Estimates for ideal, clean interfaces

- CdSe(110) [F-43m]/LuPO4(100) [I41/amd] interface: ML-r2SCAN+rVV10 work of separation 0.7 J/m²
- Pt3Ge(211) [I4/mcm]/LaRu2(111) [Fd-3m] interface: ML-r2SCAN+rVV10 work of separation 3.6 J/m²
- GeO2(101) [P42/mnm]/Ca3Ti2O7(100) [Cmc21] interface: ML-r2SCAN+rVV10 work of separation 1.1 J/m²
- Cmce CoGe2(110) on P63/mmc Ti3SiC2(0001): ML-r2SCAN+rVV10 work of separation 4.7 J/m²